a HfGa₂/Si(111) stack, with segregated Se was studied in ML-DFT (r2SCAN), where its energy per unit interface area equals 0.73 J m⁻². Within ML-r2SCAN+U, a neutral Sr vacancy (V_Sr) in double perovskite Sr₂NiIrO₆ (P2₁/c) (Sr-rich chemical potentials) is found to have a formation enthalpy of 8.95 eV. Within ML-DFT (r2SCAN), a-GeScON (24 at.% Ge, 12.4 at.% Sc, 57.9 at.% O and 5.7 at.% N) (remark: a learned potential made the glass) is found to have a formation energy per atom of -2.40 eV per atom. Within ML-r2SCAN with HSE06 band edges, As on Pb's site in Pb3ZrTi2O9 (Cm) (in the growth that favours it most) (remark: further charges may be stable) is found to have an energy of defect formation with the Fermi level at the gap centre of 0.88 eV. single-layer HfSe₂ in contact with IrTe₂ was studied in ML-r2SCAN+rVV10, where its unrelaxed separation energy per unit area equals 0.28 J m⁻². Within ML-BEEF-vdW, on RPBE's structures, the (001) facet of LaYSc intermetallic (P4/nmm) is found to have an E_ads(S) from BEEF-vdW of -3.77 eV. La₂SiO₅(100) (X1 oxyorthosilicate type) covered by CoAl(110) was studied in ML-r2SCAN+rVV10 with HSE06 band edges, where its n-type barrier height equals 2.69 eV. Within ML-hybrid DFT (HSE06), RbKBaNb₆Cl₁₈ (R3) is found to have a predicted E_gap of 1.59 eV. BaNi2(PO4)2 (P-1) was studied in ML-hybrid DFT (HSE06), where its optical permittivity ε_opt equals 2.98. monolayer TiS3 on TiS2 was studied in ML-r2SCAN+rVV10 with HSE06 band edges (remark: this method failed a lab check), where its n-type barrier height equals 0.88 eV. mercury beryllium sulfide (Hg₃BeS₈) (R3) was studied in ML-DFT (r2SCAN), where its shear elastic modulus equals 13.7 GPa. An Al antisite on the Tl site (Al_Tl) in thallium aluminum selenide (TlAlSe₂) (I4̄2d) was studied in ML-hybrid DFT (HSE06) (remark: further charges may be stable), where its trap level E_t − E_v (0/+) equals 1.41 eV. Within ML-r2SCAN+rVV10, amorphous Si51La45Ti4 oxide (remark: a learned potential made the glass) is found to have a ρ of 4.49 g/cm³. Within ML-DFT (r2SCAN), Ba₂ZnAg₄Te₃S₂ (P1) is found to have an optical permittivity ε_opt of 7.85. Within ML-DFT (r2SCAN), the (100) facet of bismuth copper sulfide (Bi₅Cu₄S₁₀) (C2/m) is found to have a work function Φ of 5.17 eV. LaGd(PO₄)₂ (I4̄m2) was studied in ML-DFT (r2SCAN) (remark: without LO-TO splitting), where its top zone-centre optical mode equals 1061 cm-1.